Surrogate-model predictions

With ML-r²SCAN+rVV10, we obtain for the TiC(001)/Au(001) interface (remark: this method has passed no lab check, and failed one on pairs that react) a work of separation of 1.86 J m-2.
Calculations on cubic ZnAl2O4(110) covered by zinc-blende AgI(110) with ML-r²SCAN+rVV10 yield a work of separation of 0.49 J m-2.
Calculations on Pnma PtGe(001) on C2/m Ti8Se3(001) with ML-r²SCAN+rVV10 yield a work of separation of 2.73 J m-2.
With ML-r²SCAN+rVV10, we obtain for Pm-3m TiRu(100) on I4/m Nb5Te4(100) a work of separation of 2.16 J m-2.
With ML-r²SCAN+rVV10, we obtain for cubic TiPtSn(100) covered by tetragonal Ni3P(100) (remark: this method failed a lab check: work of separation) a work of separation of 3.14 J m-2.
Calculations on hexagonal Nb3Se4(11-20) covered by tetragonal Nb4N5(100) with ML-r²SCAN+rVV10 yield a work of separation of 1.2 J m-2.
With ML-r²SCAN+rVV10, we obtain for NaCl-type InTe(100) covered by B2 LiTl(100) a work of separation of 1.04 J m-2.
With ML-r²SCAN+rVV10, we obtain for Fm-3m Ac(111) on Fm-3m TiN(100) a work of separation of 1.56 J m-2.
Calculations on monoclinic NdS2(100) covered by trigonal La2O2S(01-11) with ML-r²SCAN+rVV10 yield a work of separation of 1.13 J m-2.
Calculations on the RuB2(110)/Zn(0001) interface with ML-r²SCAN+rVV10 (remark: this method has passed no lab check, and failed one on pairs that react) yield a work of separation of 1.94 J m-2.
Calculations on tetragonal Zr2Ni(110) covered by NaCl-type InTe(100) with ML-r²SCAN+rVV10 yield a work of separation of 2.46 J m-2.
Calculations on the SrF2(110)/Os(0001) interface with ML-r²SCAN+rVV10 (remark: this method failed a lab check: a work of adhesion's change between two substrates) yield a work of separation of 0.49 J m-2.